Rough figures, taken from calculations and perturbed at random

approximate HSE06 gives the 1NN complex of interstitial F with substitutional Hf on the Zr site in monoclinic ZrO2 in P21/c (remark: Hf_Zr–F_i can rearrange into a lower defect; the host may rearrange around F_i(0); F_i can rearrange into a lower defect) a binding energy of the neutral pair of 0.35 eV.

approximate HSE06 gives the nearest-neighbour pair of C occupying one O site and one La atom in place of a host Hf atom in polar orthorhombic HfO2 a reaction energy gain for C_O(+1) + La_Hf(-1) → C_O–La_Hf(0) of 1.03 eV.

approximate HSE06 gives Al at a site normally held by Ga and Al on the Ga sublattice on neighbouring sites in β-Ga2O3 a charge-conserving binding energy for Al_Ga(0) + Al_Ga(0) → Al_Ga–Al_Ga(0) of -0.23 eV.

approximate HSE06 gives a nearest-neighbor pair of Li substituting for Al and substitutional Li on the Al sublattice in wurtzite AlN (remark: Li_Al–Li_Al can rearrange into a lower defect) a binding energy associated with Li_Al(-1) + Li_Al(0) → Li_Al–Li_Al(-1) of 0.31 eV.

approximate HSE06 predicts that the La-on-Ca substitution next to La at a site normally held by Ca in fluorite CaF2 (remark: the host may rearrange around La_Ca–La_Ca(-1); the host may rearrange around La_Ca(-1)) has a binding energy for La_Ca(-1) + La_Ca(0) → La_Ca–La_Ca(-1) of 1.69 eV.

approximate HSE06 predicts that As at a site normally held by Te directly beside a single Ag atom replacing Cd in zinc-blende CdTe (remark: the host may rearrange around Ag_Cd–As_Te(0)) has a transition level above valence band (0/-1) of 0.85 eV.

approximate HSE06 predicts that B substituting for N next to a missing N atom in hexagonal BN (remark: B_N–v_N(-2) has rearranged away from the named sites; B_N–v_N(-3) has rearranged away from the named sites; B_N–v_N(-3) may not be converged; at or just beyond a band edge in HSE06) has a E(-2/-3) − E_VBM of 5.72 eV.

approximate HSE06 gives the nearest-neighbour configuration of the Al monovacancy and the Zn_Al substitutional defect in α-Al2O3 (remark: Zn_Al–v_Al can rearrange into a lower defect; v_Al can rearrange into a lower defect) a binding energy (positive if they attract) (Zn_Al(-1) + v_Al(0) → Zn_Al–v_Al(-1)) of 0.59 eV.

approximate HSE06 gives Cl at a C site in 3C-SiC a transition level above valence band (+2/+1) of 1.52 eV.

approximate r2SCAN gives interstitially diffusing As, q = +3 in quartz-type GeO2 a hopping barrier for long-range diffusion (along [0 1 0]) of 1.33 eV.

approximate HSE06 gives the first-neighbour pair formed by substitutional Ga on the Si site and Ga substituting for Si in silicon a ε(0/-1) − E_V of 0.2 eV.

approximate HSE06 predicts that interstitial As diffusion in GaN in P63mc (wurtzite, charge +3) has a migration barrier (within the (0 0 1) plane) of 1.13 eV.

approximate HSE06 gives interstitial As diffusion in SnO2 in P42/mnm (rutile, charge +5) a rate-limiting migration barrier (along [0 0 1]) of 0.87 eV.

approximate HSE06 predicts that interstitial N diffusion in MoS2 in P63/mmc (bulk 2H, charge 0, unpaired electrons: 1) has a hopping barrier for long-range diffusion (within the (0 0 1) plane) of 2.59 eV.

approximate HSE06 predicts that a complex of Hf on the Si site and a Hf atom occupying a Si site in alpha-quartz SiO2 in P3221 has a fixed-charge binding energy for Hf_Si(0) + Hf_Si(0) + h⁺ → Hf_Si–Hf_Si(+1) of 0.15 eV.

approximate HSE06 predicts that N substituting for O paired with a single F interstitial at nearest-neighbour distance in bixbyite In2O3 in Ia-3 (remark: N_O–F_i(+4) can rearrange into a lower defect; N_O–F_i(+4) may not be converged; N_O–F_i(+3) can rearrange into a lower defect; N_O–F_i(+3) is lower with its parts further apart; N_O–F_i can rearrange into a lower defect) has a transition level below conduction band (+4/+3) of 1.63 eV.

approximate r2SCAN gives Al in interstitial configuration, q = +1 in ZnTe in F-43m (zinc-blende) a diffusion barrier (in all three dimensions) of 1.27 eV.

approximate r2SCAN predicts that interstitially diffusing W [+2] in Cu2O (cuprite) (remark: At the lowest form or the saddle a carrier is only weakly bound, and spreads over much of the supercell; The lowest form's or the saddle's largest moves, in the smaller cell and then in HSE06, add up to over 0.8 Å, so HSE06's value is less sure) has a kinetic barrier to long-range diffusion (in all three dimensions) of 1.4 eV.

approximate HSE06 predicts that B on Ga's site next to a vacancy of Ga in zinc-blende GaAs (remark: B_Ga–v_Ga can rearrange into a lower defect) has a transition level above valence band (-2/-3) of 0.95 eV.

approximate HSE06 predicts that the nearest-neighbour pair of a single H interstitial and interstitial H in β-Si3N4 has a 0/-2 ionization level above the VBM of 5.54 eV.

approximate r2SCAN predicts that N_Se–V_Se pair, q = -1 in zinc-blende ZnSe has a migration barrier (in all three dimensions) of 2.54 eV.

approximate HSE06 gives aluminum at a zinc site paired with a hydrogen interstitial in crystalline InGaZnO4, with Ga and Zn ordered in rows a binding energy for Al_Zn(+1) + H_i(+1) → Al_Zn–H_i(+2) of -0.24 eV.

approximate HSE06 predicts that a complex of an Al_Zr substitution and substitutional Mg on the Hf sublattice in Hf0.5Zr0.5O2 in hafnia's polar orthorhombic form, with Hf and Zr in alternate (001) planes (remark: the host may rearrange around Al_Zr–Mg_Hf(0); Al_Zr–Mg_Hf can rearrange into a lower defect; the host may rearrange around Mg_Hf(0)) has a binding energy with pair and constituents neutral of 1.74 eV.

approximate HSE06 gives a complex of substitutional B on the C sublattice and a V_C vacancy in diamond a ε(+1/0) referenced to the valence band edge of 0.64 eV.